Surrogate-model predictions

ML-HSE06 predicts that interstitial W atoms with charge +2 in In0.5Ga0.5As, with In and Ga in alternate (001) planes (the real alloy is mostly random) has a migration barrier of 1.03 eV.
ML-predicted r2SCAN gives diffusing Mg interstitials, q = 0 in SiC (space group F-43m) (3C) a hopping barrier for long-range diffusion of 1.8 eV.